ML-DFT-r2SCAN predicts that BaGeTeO6 in Cm has a lattice contribution to the thermal conductivity at 300 K (directional average, single isotope per element, r2SCAN + BTE) of 6.9 W/(m·K). ML-r2SCAN+U predicts that monoclinic ordered SrCaSi0.5Ge0.5O4 in C2/c (at 300 K) has a phonon thermal conductivity of the isotopically pure crystal of 1.74 W/(m·K).